P63/mmc InSe(0001) on P63/mmc Ru(10-10), fit 2
functional: ML-r2SCAN+rVV10
remark: this method failed a lab check
work of separation: 1.7 J/m²